Estimates, from a fitted model

For each compound: ML-estimated lattice parameter a [angstroms]; ML-estimated Debye temperature [K]
Gd0.2La1.8Ni7 (space group P63/mmc, No. 194), 5.43 290
Al0.7Lu0.3BO3 (space group R-3c, No. 167), 7.9 690
CsTcO4 (space group I41/a, No. 88), 5.94 170
Rb3Nb2F9 (space group P63/mmc, No. 194), 6.05 250
Li3ScS3 (space group P213, No. 198), 7.1 460
Er5Ni2La (space group I4/mcm, No. 140), 9.7 170
B4Fe4Nd (space group P42/n, No. 86), 7.3 570
Fe0.933Si1.9Al0.1 (space group P4/mmm, No. 123), 3.81 710
Fe8O5 (space group I-43m, No. 217), 5.98 390
DyH3 (space group P-3c1, No. 165), 6.19 430
SbSAu2 (space group Fm-3m, No. 225), 6.3 120
NiAs3 (space group Im-3, No. 204), 7.7 330
TiFeAgSe4 (space group P-3m1, No. 164), 6.5 200
Mn2.672Au0.144Ag0.336Sn0.848 (space group Pm-3m, No. 221), 5.12 290
La3Mo(ClO2)3 (space group P63/m), 9.3 330
Pb0.5Sr0.5S (space group Fm-3m, No. 225), 4.96 240
TlBF6 (space group R-3, No. 148), 5.89 190
Ce2SN2 (space group I4/mmm, No. 139), 4.27 360
Sr2YIn3O8 (space group P4/mmm), 5.09 410
SrCe2Mn0.7Cd0.3S5 (space group I4/mcm, No. 140), 9.8 270
SrTc1.8Ga0.2PbO6 (space group P4mm, No. 99), 4.20 380
Nb6H24N6O19 (space group R-3, No. 148), 7.5 380
Cd0.44Mn0.56Te (space group F-43m, No. 216), 6.5 160
BaEu2Se4 (space group I-43d, No. 220), 8.9 200